Calculated results with some random noise added

compound, symmetry, system, method, remark, result
rutile tin(IV) oxide, -, "migration of the Ru interstitial, doubly positive", approximate DFT-r2SCAN, "At the highest saddle the closed shell isn't the lowest electronic state; If the spin changes on the way, to 2 unpaired electrons, the barrier in r2SCAN could be as low as 1.88 eV", three-dimensional migration energy 2.56 eV
fcc copper, -, diffusion of Cu-site vanadium via Cu vacancies, approximate DFT-r2SCAN, -, three-dimensional migration energy 0.44 eV
zinc-blende ZnTe, -, "migration of the Mo interstitial, net charge 0", approximate DFT-HSE06, "The search reached its limit of time before it had tried every likely hop, so a lower path is likelier than usual; At the highest saddle the closed shell isn't the lowest electronic state; If the spin changes on the way, to 4 unpaired electrons, the barrier in r2SCAN could be as low as 0.58 eV; If the spin changes on the way, to 4 unpaired electrons, the barrier in HSE06 could be as low as 0.59 eV; If the spin changes on the way, to 2 unpaired electrons, the barrier in r2SCAN in the smaller cell could be as low as 1.16 eV", three-dimensional migration energy 1.62 eV
BeO, P63mc, "N migration by the vacancy mechanism, wurtzite, on O's site, paired with a vacancy of O, charge +1", approximate DFT-r2SCAN, -, migration energy barrier Em parallel to the (0 0 1) plane 2.68 eV
3C-carborundum, -, "migration of the Mg interstitial, doubly positive", approximate DFT-r2SCAN, -, three-dimensional migration energy 2.87 eV
La2O3, P-3m1, "vanadium migration by the interstitial mechanism, hexagonal, charge +2, unpaired electrons: 3", approximate DFT-r2SCAN, "The lowest form's or the saddle's largest moves, in the smaller cell and then in HSE06, add up to over 0.8 Å, so HSE06's value is less sure", migration energy barrier Em parallel to the (0 0 1) plane 1.93 eV
Si3N4, P63/m, "Ag migration by the interstitial mechanism, β-phase, charge +1", approximate DFT-r2SCAN, -, migration barrier Em in the [0 0 1] direction 0.03 eV
diamond-cubic elemental silicon, -, "migration of the O interstitial, net charge 0", approximate DFT-r2SCAN, At the highest saddle the closed shell isn't the lowest electronic state, three-dimensional migration energy 2.67 eV
garnet Y3Al5O12, -, "migration of the Sn interstitial, net charge +4", approximate DFT-HSE06, "r2SCAN's barrier changed by -0.30 eV from the smaller supercell to the larger, so it may not be converged in the cell's size; In r2SCAN a form with the displaced host atom further from the guest, or the host further rearranged, lies up to 0.2 eV below the lowest compact form", three-dimensional migration energy 2.55 eV
rutile titanium(IV) oxide, -, "diffusion of O-site Cl via O vacancies, triply positive", approximate DFT-r2SCAN, -, three-dimensional migration energy 1.63 eV